Rough figures, taken from calculations and perturbed at random

crystal & space group & case & functional & remark & result \\
\hline
hexagonal La2O3 & - & mobile interstitial Mo in the +6 charge state & approximate HSE06 & - & hopping barrier for long-range diffusion (within the (0 0 1) plane) 1.71 eV \\
bulk 2H-WS2 & - & mobile interstitial C with charge 0 & approximate HSE06 & - & kinetic barrier to long-range diffusion (within the (0 0 1) plane) 2.68 eV \\
BN & P63/mmc & O migration by the vacancy mechanism, hexagonal, on N's site, paired with a vacancy of N, charge +2 & approximate r2SCAN & The guest and the vacancy have formal charges of one sign, so they may repel, and be kept together only by the definition; At the highest saddle the closed shell isn't the lowest electronic state & activation energy for migration (within the (0 0 1) plane) 5.55 eV \\
ZrSiO4 & I41/amd & Cl migration by the interstitial mechanism, zircon-type, charge +1 & approximate r2SCAN & - & hopping barrier for long-range diffusion (along [0 0 1]) 1.03 eV \\
zinc-blende AlAs & - & Zn_Al–V_Al pair, q = -4 & approximate r2SCAN & The guest and the vacancy have formal charges of one sign, so they may repel, and be kept together only by the definition & migration barrier (in all three dimensions) 1.42 eV \\
hafnon, HfSiO4 & - & O-site Cl with an adjacent O vacancy in charge state +3 & approximate r2SCAN & - & migration barrier (in all three dimensions) 3.56 eV \\
AlN & - & Ru interstitial [+1], wurtzite, unpaired electrons: 1 & approximate r2SCAN & r2SCAN's barrier changed by +0.38 eV from the smaller supercell to the larger, so it may not be converged in the cell's size; The lowest form's or the saddle's largest moves, in the smaller cell and then in HSE06, add up to over 0.8 Å, so HSE06's value is less sure & migration barrier (within the (0 0 1) plane) 1 eV \\
In2O3 & Ia-3 & Br on interstitial sites with charge +1, bixbyite & approximate HSE06 & - & kinetic barrier to long-range diffusion (in all three dimensions) 1.07 eV \\
GaAs & - & +2 state of interstitial Mn, zinc-blende, unpaired electrons: 5 & approximate HSE06 & - & migration barrier (in all three dimensions) 0.85 eV \\
NiSi2 & - & Ge_Si–V_Si complex, fluorite-type & approximate r2SCAN & - & rate-limiting migration barrier (in all three dimensions) 1.8 eV \\
GeO2 & - & interstitially diffusing Fe, q = +3, rutile, unpaired electrons: 1 & approximate HSE06 & By the program's test, r2SCAN's top is a crossing of two electronic states, and not a smooth saddle; If the spin changes on the way, to 3 unpaired electrons, the barrier in r2SCAN in the smaller cell could be as low as 1.03 eV; If the spin changes on the way, to 5 unpaired electrons, the barrier in r2SCAN could be as low as 0.42 eV; In HSE06 the form with 5 unpaired electrons is 0.19 eV lower, and its own barrier is 0.32 eV & migration barrier (along [0 0 1]) 1.45 eV \\
HfO2 & - & mobile interstitial Ta carrying total charge +2, monoclinic, unpaired electrons: 1 & approximate HSE06 & - & rate-limiting migration barrier (along [1 0 1]) 2.75 eV \\
GaSb & F-43m & interstitial manganese diffusion, zinc-blende, charge +1, unpaired electrons: 4 & approximate r2SCAN & - & migration barrier (in all three dimensions) 0.15 eV \\
LiTaO3 & - & diffusing Ga interstitials in charge state +3, rhombohedral & approximate HSE06 & - & kinetic barrier to long-range diffusion (within the (0 0 1) plane) 2.58 eV \\
SrTiO3 & I4/mcm & Pt migration by the interstitial mechanism, tetragonal, charge +2 & approximate HSE06 & - & energy barrier for diffusion (excluding formation) (in all three dimensions) 3.49 eV \\
Y2O3 & - & -2 state of substitutional Ge on the Y sublattice diffusing with a Y vacancy, bixbyite & approximate r2SCAN & - & rate-limiting migration barrier (in all three dimensions) 2.72 eV \\
Si3N4 & P63/m & interstitial Ge diffusion, β-phase, charge 0 & approximate HSE06 & - & energy barrier for diffusion (excluding formation) (along [0 0 1]) 0.11 eV \\
Si & Fd-3m & N(Si) diffusing via V(Si), q = -1, diamond-cubic, unpaired electrons: 2 & approximate r2SCAN & - & rate-limiting migration barrier (in all three dimensions) 2.15 eV \\
bixbyite Sc2O3 & - & Al_Sc with a neighbouring V_Sc [-3] & approximate r2SCAN & - & migration barrier (in all three dimensions) 2.2 eV \\
Y3Al5O12 & - & interstitially diffusing Sb with charge -1, garnet & approximate HSE06 & In r2SCAN a form with the displaced host atom further from the guest, or the host further rearranged, lies up to 0.4 eV below the lowest compact form; The lowest form's or the saddle's largest moves, in the smaller cell and then in HSE06, add up to over 0.8 Å, so HSE06's value is less sure & activation energy for migration (in all three dimensions) 0.65 eV \\
hcp Ti & - & B_i & approximate r2SCAN & - & energy barrier for diffusion (excluding formation) (within the (0 0 1) plane) 1.6 eV \\
zinc-blende ZnS & - & Hf interstitial, q = +4 & approximate HSE06 & In r2SCAN a form with the displaced host atom further from the guest, or the host further rearranged, lies up to 0.3 eV below the lowest compact form & migration barrier (in all three dimensions) 0.7 eV \\
Ge & - & Ga on interstitial sites carrying total charge +1, diamond-cubic & approximate r2SCAN & - & long-range migration barrier (in all three dimensions) 1.04 eV \\
tetragonal ZrO2 & - & diffusing B interstitials carrying total charge +3 & approximate HSE06 & With this defect the whole of the smaller supercell can distort from the tetragonal structure, and fall in r2SCAN by 0.2 eV & migration barrier (within the (0 0 1) plane) 0.87 eV \\